formula	symmetry	theory	remark	result
orthorhombic BaIrAl	Pnma	ML-r²SCAN	-	plasma frequency 3.16 eV
Zn₂PN₃ (100) with a PdTe (101̄0) overlayer	-	ML-r²SCAN+rVV10	this method failed a lab check	W_sep 0.60 J/m2